Surrogate-model predictions

zincblende GaSb [F-43m], Cl at the Sb position paired with a vacancy on the Sb sublattice by ML-DFT-HSE06 => E_bind for neutral defects (energy released on pairing) 1.01 eV